Surrogate-model predictions for real and hypothetical materials

compound; space group; theory; effective mass of electrons [m_0]
Bi3ScTa12O36; Cm; ML-DFT (r2SCAN); 1.66
AgGeAsSe3; Cc; ML-r2SCAN+rVV10; 0.48